Machine-learning estimates, not calculations

{"formula": "Cmcm ZrSi(010) on Pm-3m K3OI(100)", "xc": "ML-predicted r²SCAN+rVV10", "remark": "this method failed a lab check: work of separation", "work of separation [J/m²]": 1.4}
{"formula": "Fm-3m PaAs(100) on Pm-3m ThRh3(100)", "xc": "ML-predicted r²SCAN+rVV10", "work of separation [J/m²]": 5.3}
{"formula": "F-43m ScPdSb(110) on Fd-3m La2Hf2O7(110)", "xc": "ML-predicted r²SCAN+rVV10", "work of separation [J/m²]": 1}
{"formula": "P4/mmm TaRu(110) on F-43m AlSb(100)", "xc": "ML-predicted r²SCAN+rVV10", "remark": "this method failed a lab check: work of separation", "work of separation [J/m²]": 2.3}
{"formula": "Ta2Si(112)/BaAl2O4(0001) interface", "xc": "ML-predicted r²SCAN+rVV10", "remark": "this method failed a lab check: work of separation", "work of separation [J/m²]": 2.1}
{"formula": "Fm-3m K2Se(110) on P-62m NaO(10-10)", "xc": "ML-predicted r²SCAN+rVV10", "work of separation [J/m²]": 0.8}
{"formula": "Pm-3m ScAl3(111) on Pm-3m FeNi3(111)", "xc": "ML-predicted r²SCAN+rVV10", "work of separation [J/m²]": 3.8}
{"formula": "TaTe2(20-1)/Hf2Ge(112) interface", "xc": "ML-predicted r²SCAN+rVV10", "work of separation [J/m²]": 1.7}
{"formula": "NiS(11-20)/MoSi2(001) interface", "xc": "ML-predicted r²SCAN+rVV10", "work of separation [J/m²]": 2.3}
{"formula": "I41/amd NbBO4(100) on F-43m GaN(111)A", "xc": "ML-predicted r²SCAN+rVV10", "work of separation [J/m²]": 2.2}
{"formula": "Mo2B(101)/Al(100) interface", "xc": "ML-predicted r²SCAN+rVV10", "work of separation [J/m²]": 4.3}
{"formula": "Fm-3m NbC(100) on P63/mmc BaAgSb(10-12)", "xc": "ML-predicted r²SCAN+rVV10", "remark": "this method failed a lab check: work of separation", "work of separation [J/m²]": 1}
{"formula": "ThTe(111)/LaCuOSe(101) interface", "xc": "ML-predicted r²SCAN+rVV10", "remark": "this method failed a lab check: work of separation", "work of separation [J/m²]": 1.5}
{"formula": "MgCl2(0001)/InAs(100) interface", "xc": "ML-predicted r²SCAN+rVV10", "work of separation [J/m²]": 0.2}
{"formula": "Li(110)/B2O3(01−11)", "xc": "ML-predicted r²SCAN+rVV10", "remark": "this method failed a lab check: a work of adhesion's change between two substrates", "work of separation [J/m²]": 1}
{"formula": "W2B(211)/Zr5Al3C(10-10) interface", "xc": "ML-predicted r²SCAN+rVV10", "work of separation [J/m²]": 4.2}
{"formula": "AlB2-type YSi2(10-11)/Ca(100) interface", "xc": "ML-predicted r²SCAN+rVV10", "work of separation [J/m²]": 1.7}
{"formula": "Pt(001)/β-gallia-structured Ga2O3(010)", "xc": "ML-predicted r²SCAN+rVV10", "remark": "this method failed a lab check: a work of adhesion's change between two substrates", "work of separation [J/m²]": 2}
{"formula": "ZnTe(100)/CaHCl(001) interface", "xc": "ML-predicted r²SCAN+rVV10", "work of separation [J/m²]": 0.2}
{"formula": "Pnnm FeAs2(001) on Immm K2PtS2(011)", "xc": "ML-predicted r²SCAN+rVV10", "work of separation [J/m²]": 0.7}
{"formula": "I4/mmm TiGa3(112) on C2/m Y2Si2O7(110)", "xc": "ML-predicted r²SCAN+rVV10", "remark": "this method failed a lab check: work of separation", "work of separation [J/m²]": 0.9}
{"formula": "ThSe(100)/SrZn2P2(0001) interface", "xc": "ML-predicted r²SCAN+rVV10", "remark": "this method failed a lab check: work of separation", "work of separation [J/m²]": 0.9}
{"formula": "I4/mmm WSi2(101) on Cmcm Pd3S(111)", "xc": "ML-predicted r²SCAN+rVV10", "work of separation [J/m²]": 3.5}
{"formula": "NiSi(001)/KBr(100) interface", "xc": "ML-predicted r²SCAN+rVV10", "remark": "this method failed a lab check: work of separation", "work of separation [J/m²]": 0.4}